Machine-learning estimates, not calculations

ML-estimated r2SCAN+rVV10 run on Ca(111) coating on rock salt-structured HfN(110) (remark: this method has passed no lab check, and failed one on pairs that react) finished: separation work = 2.7 J/m^2
ML-estimated r2SCAN+rVV10 run on Pm-3m SmRh(100) on Pm-3m TmMg(100) finished: ideal work of separation (W_sep) = 3.8 J/m^2
ML-estimated r2SCAN+rVV10 run on P63/m Nb3S4(11-20) on P6/mmm NbB2(11-20) finished: ideal work of separation (W_sep) = 1.8 J/m^2
ML-estimated r2SCAN+rVV10 run on Fd-3m ZnFe2O4(100) on Fm-3m SrO(100) finished: ideal work of separation (W_sep) = 1.3 J/m^2
ML-estimated r2SCAN+rVV10 run on cubic Laves phase LuIr2(111) grown on rhombohedral InSe(0001) (remark: this method failed a lab check: work of separation) finished: ideal work of separation (W_sep) = 1.7 J/m^2
ML-estimated r2SCAN+rVV10 run on cubic Ca(110) grown on chalcopyrite MgGeP2(001) (remark: this method failed a lab check: work of separation) finished: ideal work of separation (W_sep) = 2.9 J/m^2
ML-estimated r2SCAN+rVV10 run on Pm-3m LaCd(110) on P-4m2 AlGaAs2(100) [zincblende (110)] (remark: this method failed a lab check: work of separation) finished: ideal work of separation (W_sep) = 1.9 J/m^2
ML-estimated r2SCAN+rVV10 run on tetragonal Ba3SiO5(001) grown on orthorhombic Gd3NbO7(010) finished: ideal work of separation (W_sep) = 1.7 J/m^2
ML-estimated r2SCAN+rVV10 run on cubic Y2Ti2O7(110) grown on cubic PbF2(110) finished: ideal work of separation (W_sep) = 0.7 J/m^2
ML-estimated r2SCAN+rVV10 run on P63/mmc Nb2AlC(0001) on I4/mmm WSi2(101) finished: ideal work of separation (W_sep) = 4.5 J/m^2
ML-estimated r2SCAN+rVV10 run on Fd-3m YIr2(111) on Im-3m Nb(111) finished: ideal work of separation (W_sep) = 4.5 J/m^2
ML-estimated r2SCAN+rVV10 run on cubic NiMnSb(110) grown on cubic ThO2(110) (remark: this method failed a lab check: work of separation) finished: ideal work of separation (W_sep) = 1.7 J/m^2
ML-estimated r2SCAN+rVV10 run on NaCl-type InTe(111) grown on cubic CoSi(110) finished: ideal work of separation (W_sep) = 1.4 J/m^2
ML-estimated r2SCAN+rVV10 run on Pm-3m YbPd(111) on P4/mmm NbRu(111) finished: ideal work of separation (W_sep) = 3.3 J/m^2
ML-estimated r2SCAN+rVV10 run on cubic TiN(100) grown on cubic LaZn(100) finished: ideal work of separation (W_sep) = 1.7 J/m^2
ML-estimated r2SCAN+rVV10 run on trigonal TiSe2(0001) grown on tetragonal Zr5Te4(110) finished: ideal work of separation (W_sep) = 0.8 J/m^2